ML estimates for materials that may not exist (not first-principles results):

## Cu2WCrO8 (copper tungsten chromium oxide) in C2/m, no. 12
ML-r2SCAN results
maximum on-site magnetic moment: 1.22 Bohr magnetons

## Zn4InAsSe4 in P-1, no. 2, T = 300 K
ML-r2SCAN+rVV10 results
lattice thermal diffusivity αL: 4.8 mm²/s

## Be(0001) in contact with β-YF3-structured YF3(111)
ML-r2SCAN+rVV10 results
interlayer distance at the interface: 1.90 Å

## Mg3NiRu2Sn3 intermetallic in P-62m, no. 189
ML-r2SCAN results
volume-normalized absorption cross section of a small nanosphere in water (700–1350 nm): 6.55 μm²/μm³

## Y5Mn2Te2 (yttrium manganese telluride) in Cmcm, no. 63
ML-r2SCAN results
unscreened Drude plasma energy: 1.54 eV

## Al2SnO4 in Ama2, interstitial Ga
ML-r2SCAN, against HSE06's band edges results
ionization energy of the deepest defect level, measured from the nearer band edge: 1.99 eV

## Cs2Sr2Mg5H12F4 in I4/mmm, no. 139
ML-r2SCAN results
stiffness coefficient c11: 95 GPa

## Ca6Au5Zn intermetallic in Immm, no. 71
ML-r2SCAN results
rms band velocity at the Fermi level: 6.57 ×10⁵ m/s